Estimates, from a fitted model

compound | ML-estimated lattice thermal conductivity [W/(m K)]
Te4Co2HgSn, 1.17
KCs2Te2, 0.50
VHf6O2, 13.7
K2MnS0.01O1.99, 2.04
ErCuBi, 3.01
Cu0.42Ag0.58InTe2, 1.86
CuIn0.65Al0.35Te2, 3.83
Ca5Ga2Sb6, 1.20
Nd6RuSb2, 2.30
BaSiS3, 0.99
Fm-3m Al2SiSb, 9.4
Ca6V4SiBi5, 1.97
YClAl, 5.5
cesium dibromoiodide, 0.402
CdIn4Ge4Te, 1.25
MgTiFe2Sb2, 3.72
AgCd2AlS4, 1.66
Ca5In2As6, 1.46
Ba0.828Ca0.092Fe4Sb12.04, 1.81
PAs2, 8.6
strontium arsenide, 1.30
CrCuTe2, 1.30
Rb0.6Na1.4In2GeS6, 1.20
InNiAs6, 3.01